tetragonal Ni3Ge in I4/mmm / ML-r2SCAN / reflectance at a wavelength of 633 nm: 64.4 %
tetragonal RhMnSrAs2 in I-4m2 / ML-r2SCAN / reflectance at a wavelength of 633 nm: 41.3 %
monoclinic Sr2MgGe3In4 in C2/m / ML-r2SCAN / reflectance at a wavelength of 633 nm: 57.1 %
tetragonal ZnPt3 in I4_1/acd / ML-r2SCAN / reflectance at a wavelength of 633 nm: 66.5 %
rhombohedral IrNi6Ca3B2 in R-3m / ML-r2SCAN / reflectance at a wavelength of 633 nm: 58.2 %
rhombohedral IrGa3Sc2 in R-3m / ML-r2SCAN / reflectance at a wavelength of 633 nm: 53.0 %
hexagonal Mo4InN2S in P-6m2 / ML-r2SCAN / reflectance at a wavelength of 633 nm: 53.3 %
tetragonal Sn3PtRh4Sr2 in P-4m2 / ML-r2SCAN / reflectance at a wavelength of 633 nm: 56.1 %
orthorhombic SnCu5Mg6 in Immm / ML-r2SCAN / reflectance at a wavelength of 633 nm: 79.4 %
orthorhombic Co9B3PdPt4 in Amm2 / ML-r2SCAN / reflectance at a wavelength of 633 nm: 62.8 %
trigonal La8Cd4SiBi7Pb3 in P3m1 / ML-r2SCAN+rVV10 / reflectance at a wavelength of 633 nm: 47.5 %
KNaPt2Au4O8 in Cmmm / ML-r2SCAN / reflectance at a wavelength of 633 nm: 28.1 %